crystal & symmetry & case & functional & remark & result \\
\hline
amorphous germanium strontium oxynitride (Ge$_{0.94}$Sr$_{0.06}$O$_{1.073}$N$_{0.578}$) & - & - & an ML model of a learned potential & - & density 3.93 g cm⁻³ \\
TeO2 & P41212 & F on Te's site & ML-hybrid DFT (HSE06) & further charges may be stable & trap level E$_t$ − E$_v$ (+/0) 1.01 eV \\
ordered Sn$_{0.75}$Si$_{0.25}$ & Pm$\bar{3}$m & - & ML-r2SCAN, quasi-harmonic to first order & - & mean linear thermal expansion coefficient at 300 K from r2SCAN 18.7 10⁻⁶/K \\
AlAsGe & Imm2 & - & ML-r2SCAN+rVV10 & - & E$_{form}$ -0.31 eV/atom \\
SnTi on amorphous Al2O3 & - & - & ML-DFT (r2SCAN) & a learned potential made the glass & unrelaxed work of adhesion 0.80 J/m2 \\
potassium(110)/lithium fluoride (001) interface & - & - & ML-r2SCAN+rVV10 with HSE06 band edges & - & Φ$_{Bn}$ 4.22 eV \\
CdIn$_2$O$_4$ & I4$_1$/a & - & ML-r2SCAN+rVV10 & - & E$_{form}$ -1.69 eV/atom \\
amorphous Mg39Si14Sb5Te42 & - & - & ML-r2SCAN+rVV10 & a learned potential made the glass & Young's modulus of elasticity 36.7 GPa \\
TiNbB2 & Pmmm & (110) surface & ML-DFT (r2SCAN) & - & surface energy 3.13 J/m2 \\
MgAlIrS4 & Imma & (112) surface & ML-DFT (r2SCAN) & - & IP 5.30 eV \\
AlMg/silica interface & - & - & ML-DFT (r2SCAN) & a learned potential made the glass; this method failed a lab check & effective workfunction Φ$_{eff}$ 3.52 eV \\
Lu3ScO6 & C2/m & neutral O vacancy, O-rich & ML-DFT (r2SCAN) & - & energy of formation 6.88 eV \\